Machine-learning estimates, not calculations

orthorhombic Ag3Sn(001)/L12 VIr3(100) interface by ML-r²SCAN+rVV10 => interface separation energy 3.4 J m-2